Within ML-r2SCAN, ZrRu on 4H-SiC(0001) is found to have an interfacial energy of 1.94 J m-2.
the In0.4375Ga0.5625As0.1875P0.8125/Ge interface on a (001) GaAs substrate was studied in ML-HSE06 + spin-orbit coupling (remark: this method failed a lab check), where its CBO (second layer − the first layer) equals -0.13 eV.
Within ML-r2SCAN+rVV10, a Ta(110) coating on In2O3(110) (bixbyite type) (remark: this method failed a lab check) is found to have an interface separation energy of 3.31 J m-2.
The (10-10) surface of CrC2 (P6222) (from the bulk band edges) was studied in ML-HSE06, where its ionization energy equals 4.76 eV.
Within ML-r2SCAN, averaged at 300 K, over all directions, KCoO2 (P63/mmc, no. 194) is found to have an average hole effective mass of 5.1 m_0.
C36H34SiN2O6 (P-1, no. 2) was studied in ML-r2SCAN+rVV10, where its electron effective mass equals 10.4 m_0.
amorphous Al94Si6 oxynitride with 32% N was studied in ML-r2SCAN with HSE06's shift (remark: a learned potential made the glass; this method failed a lab check), where its predicted Tauc gap energy E_T equals 4.62 eV.
Within ML-r2SCAN+D4, Gd4Th6Re2C7N6 (R-3m) is found to have a G of 100 GPa.
Within ML-r2SCAN+rVV10, glassy Ge45Se30Te25 (remark: a learned potential made the glass) is found to have a Young's modulus of elasticity of 26.3 GPa.
Within ML-RPBE, the TiW2V(1 1 1) surface (F-43m, no. 216) is found to have an adsorption energy of CO calculated with the RPBE functional of -2.56 eV.
Li2BeSiC2 (I-42d, no. 122) was studied in ML-r2SCAN, where its E_f equals -0.13 eV per atom.
RbLa2Br7 (Cmmm, no. 65) was studied in ML-HSE06, where its predicted VBM–CBM gap equals 4.47 eV.
Within ML-HSE06, Cu2ZnF8 (P21/c) is found to have a predicted VBM–CBM gap of 3.08 eV.
glassy 75ZnO-11.9Ga2O3-7.1In2O3-6SnO2 (mol%) was studied in ML-r2SCAN (remark: a learned potential made the glass), where its DC dielectric constant equals 13.1.
Within ML-r2SCAN+rVV10 with HSE06 band edges, a Ta(110) [Im-3m] contact to NaInSe2(10-14) [R-3m] (remark: this method failed a lab check) is found to have a φ_Bn of -0.15 eV.
Within ML-r2SCAN+rVV10, Sr2Ca2BiAsO (I4mm) (at 300 K) is found to have a lattice contribution to thermal conductivity in the isotopically pure limit of 3.3 W m-1 K-1.
Within ML-r2SCAN, a neutral Co vacancy in FeCo7SiB4 (P3) (Co-rich) is found to have a formation enthalpy of 1.17 eV.
Cs4K2In14Si7Sb3 (P-4m2, no. 115) was studied in ML-r2SCAN, where its electrical resistivity at 300 K equals 82 uOhm cm.
Within ML-HSE06, the (151) surface of Ni3ZrO5 (Cmcm) (from the bulk band edges) is found to have an ionization energy of 5.95 eV.
Within ML-r2SCAN, Rb3SbS3 (R3m, no. 160) is found to have a G of 7.6 GPa.
Fm-3m Pt(100) on C2/m MgV2O6(201) was studied in ML-r2SCAN+rVV10 (remark: this method failed a lab check), where its work of separation per unit area equals 0.82 J m-2.
LiGe2(AsO4)3 (R-3c, no. 167) was studied in ML-r2SCAN, where its E_f equals -1.54 eV per atom.
Diffusion of interstitial sulfur in MgBeHg3S5 (Cc, no. 9) (path: the easiest) was studied in ML-r2SCAN on a learned potential's paths, where its migration barrier equals 0.40 eV.
TiAl(001) [P4/mmm] on a MgSiAs2(001) [I-42d] substrate was studied in ML-r2SCAN+rVV10 (remark: this method failed a lab check), where its work of separation per unit area equals 3.45 J m-2.